Neural-network predictions (not calculations)

compound, functional, predicted first layer's gap [eV]
"junction between ZnxMg1−xSe (x = 0.75) and In0.5Al0.5As0.375P0.625, coherently strained to (001)-oriented In0.5Al0.5As0.375P0.625", ML-HSE06 + spin-orbit coupling, 2.47
"junction between Si and Si1−xGex (x = 0.1875), coherently strained to (110)-oriented Si0.5Ge0.5", ML-HSE06 + spin-orbit coupling, 0.96
"junction between In0.4375Ga0.5625P0.875Sb0.125 and Al0.75Ga0.25As0.875P0.125, coherently strained to (001)-oriented GaAs0.5P0.5", ML-HSE06 + spin-orbit coupling, 1.52
"junction between AlAs0.0625P0.375Sb0.5625 and Al0.75Ga0.25As0.0625Sb0.9375, coherently strained to (110)-oriented InP", ML-HSE06 + spin-orbit coupling, 1.47
"junction between CdxZn1−xO (x = 0.125) and In0.125Al0.5Ga0.375N, coherently strained to (0001)-oriented GaN", ML-HSE06 + spin-orbit coupling, 2.07
"junction between GaAs and HgxCd1−xSe (x = 0.3125), coherently strained to (001)-oriented AlP0.4375Sb0.5625", ML-HSE06 + spin-orbit coupling, 0.74
Si0.03125Ge0.96875/Si0.84375Ge0.15625 on Si0.5625Ge0.4375(001), ML-HSE06 + spin-orbit coupling, 0.67
"junction between InxAl1−xSb (x = 0.3125) and ZnTe, coherently strained to (001)-oriented ZnTe", ML-HSE06 + spin-orbit coupling, 1.17